These calculated values have been blurred a little, so none is exact

monoclinic HfO2, nearest-neighbour pair of Ti at a site normally held by Hf and Y at a site normally held by Hf by approximate HSE06 → 0/-1 level relative to the VBM 1.11 eV
α-Al2O3, Hf_Al substitution next to an O interstitial by approximate HSE06 → ε(+1/-1) − E_V 3.78 eV
wurtzite GaN, As on N's site next to Mg on Ga's site by approximate HSE06 (remark: As_N–Mg_Ga can rearrange into a lower defect) → binding energy (positive if they attract) (between neutral defects) 1.24 eV
zinc-blende GaAs, Be on the Ga sublattice in the first coordination shell of the O_As substitutional defect by approximate HSE06 → binding energy for Be_Ga(-1) + O_As(+1) → Be_Ga–O_As(0) 0.68 eV
Si2N2O, interstitially diffusing P in charge state -1, orthorhombic by approximate r2SCAN → long-range migration barrier (along [0 0 1]) 1.67 eV
monoclinic Ga2O3, H_i defect in the first coordination shell of Mg on the Ga sublattice by approximate HSE06 → binding energy (Fermi level at the host's own trapped hole's level) -0.05 eV
HfZrO4 (Pc), nearest-neighbour configuration of Y on the Zr sublattice and the La-on-Hf substitution, an ordered alloy by approximate HSE06 (remark: the host may rearrange around La_Hf–Y_Zr(+1); the host may rearrange around La_Hf(+1)) → binding energy (positive if they attract) (La_Hf(+1) + Y_Zr(0) → La_Hf–Y_Zr(+1)) 1.23 eV
WSe2 (P63/mmc), Ga migration by the interstitial mechanism, bulk 2H, charge +1 by approximate HSE06 (remark: r2SCAN's barrier changed by -0.13 eV from the smaller supercell to the larger, so it may not be converged in the cell's size) → diffusion barrier (within the (0 0 1) plane) 1.48 eV
rutile GeO2 (P42/mnm), As on the Ge site paired with a Ga atom occupying a Ge site by approximate HSE06 → binding energy of the pair in charge state 0 0.41 eV
wurtzite AlN, N at an interstitial site paired with the N interstitial at nearest-neighbour distance by approximate HSE06 → neutral complex dissociation energy 1.85 eV
4H-SiC, O atom at an interstitial site beside a Ge_Si substitution by approximate HSE06 → binding energy evaluated at the valence band's top -0.05 eV
bixbyite Y2O3, O vacancy by approximate HSE06 → transition level above valence band (0/-1) 5.78 eV
crystalline InGaZnO4, with Ga and Zn ordered in rows, complex of one Li atom in place of a host Zn atom and a single Ga vacancy at nearest-neighbour separation by approximate HSE06 (remark: the host may rearrange around Li_Zn–v_Ga(+2); the host may rearrange around Li_Zn–v_Ga(+1); Li_Zn–v_Ga can rearrange into a lower defect) → ε(+2/+1) measured down from the conduction band edge 1.74 eV
ZnO, vacancy-mediated Cd_Zn (V_Zn partner) in the -2 charge state, wurtzite by approximate HSE06 → migration barrier (in all three dimensions) 0.78 eV
zinc-blende GaP, Hf on interstitial sites carrying total charge 0, unpaired electrons: 2 by approximate r2SCAN → diffusion barrier (in all three dimensions) 1.38 eV
monoclinic ZrO2, Sc_Zr substitutional defect in the first coordination shell of one Nb atom in place of a host Zr atom by approximate HSE06 → transition level above valence band (-1/-2) 4.51 eV
WS2 (P63/mmc), interstitial zinc diffusion, bulk 2H, charge 0 by approximate r2SCAN → migration barrier (within the (0 0 1) plane) 0.8 eV
zinc-blende InP, -2 state of Ti on the In site paired with a In vacancy by approximate r2SCAN → migration barrier (in all three dimensions) 1.85 eV
α-CaF2, La atom occupying a Ca site next to a H interstitial by approximate HSE06 (remark: the host may rearrange around La_Ca–H_i(-1); the host may rearrange around La_Ca–H_i(-2)) → (-1/-2) level measured from the valence band maximum 9.58 eV
h-BN (P63/mmc), B on N's site by approximate HSE06 → transition level above valence band (0/-1) 3.62 eV
hexagonal La2O3, substitutional N on the O sublattice by approximate HSE06 (remark: the host may rearrange around N_O(+2)) → depth of the +2/0 level below the CBM 3.4 eV
Si3N4 (P63/m), Ge atom at an interstitial site [0], β-phase by approximate HSE06 → migration barrier (along [0 0 1]) 0.77 eV
fluorite-type NiSi2, Zr on Ni moving with a neighbouring V_Ni by approximate r2SCAN (remark: In r2SCAN the search met a form with two or more host atoms on other elements' sites, 2.4 eV under the path's top; The r2SCAN search in 96 sites also met a path whose top is at only about 3.2 eV) → migration enthalpy (at least along [0 1 1]) 3.33 eV
cubic Sc2O3, Zr-on-Sc substitution directly beside a vacancy on the O sublattice by approximate HSE06 → transition level above valence band (-1/-2) 5.6 eV